Neural-network predictions for real and hypothetical materials (not first-principles results).

ML-r2SCAN shifted to the HSE06 gap predicts that SeSnO4 (I4_1md) has an estimated onset above band gap of 0.56 eV.
ML-r2SCAN+rVV10 shifted to the HSE06 gap gives zincalstibite (Zn2AlSb(OH)12) an estimated onset above band gap of 0.61 eV.
ML-r2SCAN+U shifted to the HSE06 gap predicts that CuNiZr2O6 (C2/c) has an estimated onset above band gap of 0.11 eV.
ML-r2SCAN shifted to the HSE06 gap predicts that NaLiTcF7 (P63/mmc) has an estimated onset above band gap of 0.07 eV.